README: all listed values are machine-learned estimates of what the stated method would give and should not be cited as calculations or measurements. Some random noise has been added.

Within the ML-estimated DFT-r2SCAN approximation, the relaxed work of separation (cost per unit area of detaching the film, with the impurity on the more favourable face) for Au(001) in contact with CoSi(110) across an interface containing O at 12.3 atoms per nm² (remark: not checked against measurements) takes the value 0.61 J/m2.
Here the relaxed separation work for ZnGa2O4(001) covered first with 10.9 atoms/nm² of Si and then with Ir(111) (remark: this method failed a lab check: a work of adhesion's change between two substrates) is given by ML-estimated r2SCAN+rVV10 as 1.3 J/m2.
For Sr2TiO4(001) covered first with a sheet density of 1.1e15 H atoms per cm² and then with Rh(111) (remark: not checked against measurements), the work of adhesion (energy per area to part the interface into relaxed surfaces, leaving the impurity where the energy is lower) expected from ML-estimated DFT-r2SCAN is 0.9 J/m2.
The table lists the ML-estimated r2SCAN+rVV10 work of separation for Tl(0001) on OsB2(110) with B at 1/2 monolayer coverage where the two meet (remark: this method has passed no lab check, and failed one on pairs that react) as 1.38 J/m2.
The ML-estimated DFT-r2SCAN functional places the work of separation (relaxed, with the impurity staying on whichever surface gives the lower energy) for Ir(001)/LiYF4(112) with S at 0.92 monolayer coverage between film and substrate (remark: not checked against measurements) at 0.1 J/m2.
Our ML-estimated r2SCAN+rVV10 estimate of the relaxed separation work (lower of the values for leaving the impurity on the film or on the substrate) for the Ni(001)/LiTaO3(11-20) boundary decorated with an amount of N equivalent to 0.29 ML (remark: this method failed a lab check: a work of adhesion's change between two substrates) is 1.3 J/m2.
For the film-substrate work of separation (including relaxation, with the impurity remaining on the surface where it is more stable) of the La(111)-on-VB(101) interface carrying 12.8 atoms of O per square nanometre (remark: not checked against measurements), ML-estimated DFT-r2SCAN yields 0.79 J/m2.
Note on the Au(111)/Ti-terminated TiB2(0001) boundary decorated with 12.6 S atoms per square nanometre (remark: this method has passed no lab check, and failed one on pairs that react): film-substrate work of separation (including relaxation, with the impurity remaining on the surface where it is more stable) with ML-estimated r2SCAN+rVV10 is about 1.1 J/m2.
The ML-estimated DFT-r2SCAN data give the relaxed separation work for Sn(100) bonded to W-terminated WC(0001) with Cr at 2.3 atoms per nm² in between (remark: not checked against measurements) as 2.9 J/m2.
Result for Ni2B(112) covered first with 2.8 atoms/nm² of N and then with Ag(111) (remark: not checked against measurements), ML-estimated DFT-r2SCAN level, separation energy per unit area (after relaxation, impurity kept on the side that minimizes the energy): 1.7 J/m2.
ML-estimated r2SCAN+rVV10 puts the relaxed work of separation (cost per unit area of detaching the film, with the impurity on the more favourable face) for a layer of Cu(111) on a substrate of B-terminated ZrB2(0001) with an amount of H equivalent to 1/4 ML sandwiched between them (remark: this method has passed no lab check, and failed one on pairs that react) at 2.68 J/m2.
Evaluating the relaxed separation work (lower of the values for leaving the impurity on the film or on the substrate) for Ag(111) on LaGaO3(010) with an amount of C equivalent to 0.62 ML trapped beneath the film (remark: this method failed a lab check: a work of adhesion's change between two substrates) with ML-estimated r2SCAN+rVV10 gives 0.3 J/m2.
Method: ML-estimated DFT-r2SCAN; property: film-substrate work of separation (including relaxation, with the impurity remaining on the surface where it is more stable); structure: Bi(0001) deposited over 4.5e14 N atoms per square centimetre on PtSi(111) (remark: not checked against measurements); value: 0.1 J/m2.
With exchange and correlation described by ML-estimated DFT-r2SCAN, the relaxed work of adhesion for the interface between Ta(110) and Ni2Si(100) containing 0.60 ML of Ti (remark: not checked against measurements) is 4.1 J/m2.
What does ML-estimated DFT-r2SCAN give for the relaxed separation energy per unit area of the Ru(0001)-on-rock salt-structured TaN(001) interface carrying 2.1e14 H atoms per square centimetre (remark: not checked against measurements)? 3.1 J/m2.
With ML-estimated r2SCAN+rVV10, the relaxed work of adhesion for a layer of Mo(110) on a substrate of AlPO4(10-12) with C at a coverage of 1/2 ML sandwiched between them (remark: this method failed a lab check: a work of adhesion's change between two substrates) is 0.8 J/m2.
